Estimated by a model fitted to DFT

Calculations on PrH₂ (111) [Fm3̄m]/Ge (111) [Fd3̄m] with ML-r2SCAN+rVV10 (remark: this method failed a lab check: work of separation) yield a work of interfacial separation of 2.03 J/m2.
Calculations on YGe₃ (010) [Cmcm]/Sc₅Si₃ (101̄0) [P6₃/mcm] with ML-r2SCAN+rVV10 yield a work of interfacial separation of 2.86 J/m2.
With ML-r2SCAN+rVV10, we obtain for TaMoN (001) [P4/nmm]/MgWO₄ (010) [P2/c] (remark: this method failed a lab check: work of separation) a work of interfacial separation of 0.99 J/m2.
With ML-r2SCAN+rVV10, we obtain for ScS (100) [Fm3̄m]/TiSi₂ (021) [Cmcm] a work of interfacial separation of 1.42 J/m2.
Calculations on YPt₂ (111) [Fd3̄m]/Nb (100) [Im3̄m] with ML-r2SCAN+rVV10 yield a work of interfacial separation of 4.1 J/m2.
Calculations on Ag (100) [Fm3̄m]/Sr₂Sn (101) [Pnma] with ML-r2SCAN+rVV10 (remark: this method failed a lab check: work of separation) yield a work of interfacial separation of 1.49 J/m2.
Calculations on NbSe₃ (001) [P2₁/m]/Ti₄O₅ (101) [I4/m] with ML-r2SCAN+rVV10 yield a work of interfacial separation of 2.55 J/m2.
Calculations on Pm-3m FeNi3(100) on Pca21 ZrO2(100) with ML-r2SCAN+rVV10 (remark: this method failed a lab check: work of separation) yield a work of interfacial separation of 2.3 J/m2.
With ML-r2SCAN+rVV10, we obtain for P-3m1 SiTe2(10-10) on Pm-3m SrTiO3(100) (remark: this method failed a lab check: work of separation) a work of interfacial separation of 0.38 J/m2.
Calculations on Nb₃Ge (111) [Pm3̄n]/InSe (0001) [P6₃/mmc] with ML-r2SCAN+rVV10 (remark: this method failed a lab check: work of separation) yield a work of interfacial separation of 2.04 J/m2.
With ML-r2SCAN+rVV10, we obtain for GeTe (110) [Fm3̄m]/ZnIn₂Te₄ (001) [I4̄] a work of interfacial separation of 0.42 J/m2.
With ML-r2SCAN+rVV10, we obtain for V (111) [Im3̄m]/Ar (111) [Fm3̄m] (remark: this method failed a lab check: work of separation) a work of interfacial separation of 0.13 J/m2.
With ML-r2SCAN+rVV10, we obtain for TaB₂ (0001) [P6/mmm]/MoP (101̄0) [P6̄m2] a work of interfacial separation of 4.57 J/m2.
With ML-r2SCAN+rVV10, we obtain for Ag (100) [Fm3̄m]/Ni (100) [Fm3̄m] a work of interfacial separation of 2.92 J/m2.
With ML-r2SCAN+rVV10, we obtain for Zn₂SnO₄ (010) [Imma] [spinel (110)]/LiI (110) [Fm3̄m] a work of interfacial separation of 1.13 J/m2.
With ML-r2SCAN+rVV10, we obtain for RuO₂ (110) [P4₂/mnm]/Sb (0001) [R3̄m] a work of interfacial separation of 0.97 J/m2.